{"compound": "monolayer α-In2Se3 (octahedral In down) on Ta2Se", "method": "ML-r2SCAN+rVV10", "unrelaxed work of adhesion [J/m^2]": 0.41}
{"compound": "Rh(100) contact to 1L-BiOBr", "method": "ML-r2SCAN+rVV10", "unrelaxed work of adhesion [J/m^2]": 0.76}
{"compound": "In(101) contact to 1L-MoSSe (S side down)", "method": "ML-r2SCAN+rVV10", "unrelaxed work of adhesion [J/m^2]": 0.49}
{"compound": "Cr(110) contact to 1L-BiOCl", "method": "ML-r2SCAN+rVV10", "unrelaxed work of adhesion [J/m^2]": 1.52}
{"compound": "monolayer h-BN on Bi(0001)", "method": "ML-r2SCAN+rVV10", "unrelaxed work of adhesion [J/m^2]": 0.23}
{"compound": "RhTe₂ contact to 1L-PtS₂", "method": "ML-r2SCAN+rVV10", "unrelaxed work of adhesion [J/m^2]": 0.34}
{"compound": "Pd(100) contact to 1L-TiS₃", "method": "ML-r2SCAN+rVV10", "unrelaxed work of adhesion [J/m^2]": 1.92}
{"compound": "Pd(110) contact to 1L-PtTe₂", "method": "ML-r2SCAN+rVV10", "unrelaxed work of adhesion [J/m^2]": 2.11}